Surrogate-model predictions

Crystal & Theory & Remark & Work of separation [J/m²] \\
\hline
YScO$_{3}$(100) on Cu$_{2}$SiSe$_{3}$(010) & ML-r2SCAN+rVV10 & - & 1.3 \\
Pm-3m MgPd(110) on P63mc CdSe(10-10) & ML-r2SCAN+rVV10 & this method failed a lab check: work of separation & 1.2 \\